Rough figures, taken from calculations and perturbed at random.

At the approximate HSE level, the complex binding energy (energy cost of separating the pair) for neutral defects for germanium replacing lanthanum complexed with silicon replacing lanthanum (Ge_La–Si_La) in A-type La2O3 is 2.1 eV.
The approximate HSE complex binding energy (energy cost of separating the pair) for neutral defects for B on Si's site next to N on C's site in 3C-SiC (F-43m) is about 2.90 eV.
The approximate HSE data give the complex binding energy (energy cost of separating the pair) for neutral defects for N on O's site next to N on O's site in alpha-quartz SiO2 (P3221) (remark: the host may rearrange around N_O–N_O(0); N_O–N_O(0) may not be converged) as about 0.8 eV.
Note on yttrium replacing aluminum complexed with yttrium replacing aluminum (Y_Al–Y_Al) in wurtzite AlN: complex binding energy (energy cost of separating the pair) for neutral defects with approximate HSE is 0.26 eV.
System: chlorine replacing sulfur complexed with nitrogen replacing sulfur (Cl_S–N_S) in 2H-WS2; functional: approximate HSE; complex binding energy (energy cost of separating the pair) for neutral defects: about 1.64 eV.
For fluorine replacing oxygen complexed with a hydrogen interstitial defect (F_O–H_i) in α-SnO (P4/nmm, tetragonal), we find the approximate HSE complex binding energy (energy cost of separating the pair) for neutral defects to be 1.08 eV.
Next is carbon replacing oxygen complexed with yttrium replacing aluminum (C_O–Y_Al) in corundum (Al2O3), where approximate HSE puts the complex binding energy (energy cost of separating the pair) for neutral defects at 0.11 eV.
Density functional theory with approximate HSE puts the complex binding energy (energy cost of separating the pair) for neutral defects for Sc on Al's site next to a vacancy of N in wurtzite AlN (P63mc) at 0.86 eV.
When oxygen replacing sulfur complexed with rhenium replacing tungsten (O_S–Re_W) in tungstenite (WS2) (P63/mmc, hexagonal) (remark: the donor level of Re_W is probably too deep) is treated with approximate HSE, the complex binding energy (energy cost of separating the pair) for neutral defects is about -0.3 eV.
Based on approximate HSE, the complex binding energy (energy cost of separating the pair) for neutral defects for a vacancy of O next to interstitial H in monoclinic HfO2 (P21/c) (remark: the atom fills the vacancy) is estimated at 2.95 eV.
Checked the approximate HSE complex binding energy (energy cost of separating the pair) for neutral defects for tantalum replacing molybdenum complexed with a hydrogen interstitial defect (Ta_Mo–H_i) in 2H-MoS2 (P63/mmc, hexagonal) and got about 1.3 eV.
